{"compound": "Sn (100) bonded to BaSO4 (001)", "method": "ML-r²SCAN+rVV10", "remark": "this method failed a lab check", "ideal work of separation [J/m2]": 0.31}
{"compound": "Nb (110) bonded to NbN (110)", "method": "ML-r²SCAN+rVV10", "remark": "this method failed a lab check", "ideal work of separation [J/m2]": 4.22}